Estimated by a model fitted to DFT

{"formula": "wurtzite GaN", "sg": "P63mc", "case": "Cu_i interstitial beside W substituting for Ga", "xc": "ML-HSE06", "remark": "shallow levels aren't counted", "(+2/+1) level measured from the valence band maximum [eV]": 2.22}
{"formula": "monoclinic HfO2", "sg": "P21/c", "case": "complex of Nb on the Hf sublattice and the Nb-on-Hf substitution at nearest-neighbour separation", "xc": "ML-HSE06", "neutral binding energy [eV]": 0.13}
{"formula": "wurtzite ZnO", "sg": "P63mc", "case": "interstitial Cl beside a S_O substitution", "xc": "ML-predicted HSE06", "binding energy of the +1 complex [eV]": 0.07}
{"formula": "SiC", "sg": "P63mc", "case": "S migration by the interstitial mechanism, 4H, charge -2", "xc": "ML-r2SCAN", "migration barrier [eV]": 1.55}
{"formula": "bixbyite In2O3", "case": "complex of a Ca atom occupying an In site and Si at an In site", "xc": "estimated HSE06", "binding energy with pair and constituents neutral [eV]": 2.66}
{"formula": "cubic Y2O3", "sg": "Ia-3", "case": "Mo on Y's site next to Ti on Y's site", "xc": "estimated HSE06", "charge-conserving binding energy for Mo_Y(0) + Ti_Y(-1) → Mo_Y–Ti_Y(-1) [eV]": 0.56}
{"formula": "InGaZnO4", "sg": "P2/m", "case": "Nb occupying one In site in the first coordination shell of Lu on the Zn sublattice, an ordered alloy", "xc": "estimated HSE06", "pair binding energy at total charge +3 [eV]": -0.38}
{"formula": "HfSiO4", "sg": "I41/amd", "case": "complex of the Mo_Hf substitutional defect and a vacancy on the Si sublattice at nearest-neighbour separation", "xc": "ML-HSE06", "E_B (neutral) [eV]": 2.59}